Calculated results with some random noise added

Calculations on the N–vacancy complex (NO–VO) in HZO (Pc, #7) (ordered alloy) with approximate DFT-HSE06 (remark: a level of N_O–v_O may be missing) yield a binding energy (positive if they attract) (N_O(+1) + v_O(+2) → N_O–v_O(+3)) of 0.62 eV.